Neural-network predictions for materials that may not exist (not simulated directly):

Calculations on La2Ta3Sn4Pd12 (P-1, No. 2) with ML-r²SCAN yield a max. plasma freq. of 2.8 eV.
With ML-r²SCAN, we obtain for Sr2Au7In12 (P-6, No. 174) a max. plasma freq. of 4.9 eV.
Calculations on ScMoAu2 (Pmc21, No. 26) with ML-r²SCAN yield a max. plasma freq. of 3.4 eV.
With ML-r²SCAN, we obtain for ZrPdZn (Immm, No. 71) a max. plasma freq. of 5.5 eV.
Calculations on Ir2Fe (P-3m1, No. 164) with ML-r²SCAN yield a max. plasma freq. of 6.8 eV.
With ML-r²SCAN, we obtain for NiLi5Ga2 (I4/mmm) a max. plasma freq. of 6.4 eV.
Calculations on Er2Mo2C3 (C2/m, No. 12) with ML-r²SCAN yield a max. plasma freq. of 3.3 eV.
Calculations on Dy4Ta2Ga3N3 (C2/c, No. 15) with ML-r²SCAN yield a max. plasma freq. of 2.9 eV.
Calculations on Sr3CaY4Zn4Cu8 (I4/mmm, No. 139) with ML-r²SCAN yield a max. plasma freq. of 4.0 eV.
Calculations on Sr2Ni3Sn5 (Ibam, No. 72) with ML-r²SCAN yield a max. plasma freq. of 3.7 eV.
Calculations on PtAg5 (Cm, No. 8) with ML-r²SCAN yield a max. plasma freq. of 7.2 eV.
Calculations on Sr2ScRh4Sb3 (P-4m2, No. 115) with ML-r²SCAN yield a max. plasma freq. of 3.0 eV.
Calculations on LaPdCu (Pnma, No. 62) with ML-r²SCAN yield a max. plasma freq. of 3.7 eV.
With ML-r²SCAN, we obtain for Fe2CoIr (P4/mmm, No. 123) a max. plasma freq. of 5.4 eV.
Calculations on Sc2InAl3 (R-3m) with ML-r²SCAN yield a max. plasma freq. of 4.2 eV.
With ML-r²SCAN, we obtain for Ca6Mg14GaSb2As (Amm2, No. 38) a max. plasma freq. of 3.5 eV.